Machine-learning estimates, not calculations

Within estimated r2SCAN, diffusion of interstitial cobalt in 4H-silicon carbide (P6₃mc) (q=+1) is found to have a migration barrier of 2.18 eV.